Estimates, from a fitted model

For each compound: ML-estimated static permittivity; ML-estimated E_g [electron volts]; ML-estimated temperature of fusion [K]; ML-estimated thermal conductivity κ [W/(m K)]
Pr$_2$Pt$_2$O$_7$, 14 1.52 1900 5.0
Gd$_2$SiAu$_2$O$_8$, 12 2.90 1700 3.2
SrSiTeO$_6$, 9 4.93 1700 5.2
Y$_3$Bi$_7$W$_2$O$_{21}$, 48 3.02 1400 1.1
V$_3$Pb$_5$BrO$_{12}$, 33 2.85 1200 1.0
Mg(AsO3)2, 10 5.14 1400 12
Ba$_{0.1}$Sr$_{0.9}$TiO$_3$, 440 3.28 2200 6.5
Ba$_6$Ho$_2$Ti$_{2.4}$Zr$_{1.6}$O$_{17}$, 49 3.56 2400 2.2